Machine-learning estimates, not calculations

polar orthorhombic HfO2, lutetium on the hafnium site next to niobium at a hafnium site / surrogate HSE06 / equilibrium binding energy at the conduction band's bottom: -0.47 eV
3C-SiC (F-43m), Au_Si substitutional defect as a nearest neighbour of Cl at a site normally held by C / surrogate HSE06 / binding energy of the neutral pair: 5.43 eV
alpha-quartz SiO2 (P3221), vacancy of Si next to interstitial Na / ML-estimated HSE06 / binding energy of the +1 complex: 0.27 eV